Properties predicted by machine learning for possibly hypothetical materials.

At the ML-r2SCAN level, W₃Sc₂O₁₂ (space group P2₁3) shows an electron effective mass of 6 mₑ.
According to ML-HSE06+SOC, an InₓAl₁₋ₓN (x = 0.0625)/MgₓZn₁₋ₓO (x = 0.1875) heterostructure, strained to GaN (0001) (remark: this method failed a lab check) has a CBO (Mg₀.₁₈₇₅Zn₀.₈₁₂₅O relative to In₀.₀₆₂₅Al₀.₉₃₇₅N) of -1.1 eV.
According to ML-r2SCAN+rVV10, Bi₂O₃(010) (P2₁/c) on Ge(111) (Fd-3m) (remark: this method failed a lab check) has a work of separation of 1.0 J/m^2.
At the ML-r2SCAN level, SnCdCa (space group Pnma) shows a plasma frequency of 1.8 eV.
According to ML-r2SCAN, Al₄CoN₅ (01-11) (space group P3m1) has a surface energy of 2.3 J/m^2.
According to ML-HSE06, the (001) surface of Ba2CoSi2O7 (space group P-421m) (from the bulk band edges) has an ionisation energy of 2.8 eV.
According to ML-r2SCAN, Pt₇Pd (space group I4/m) has a mean linear CTE at 300 K of 10 ppm/°C.
At the ML-r2SCAN+D3 level, non-crystalline Si₂₆Sb₂₂Se₁₇S₃₅ (remark: a learned potential made the glass) shows a per-atom formation energy of -0.4 eV atom⁻¹.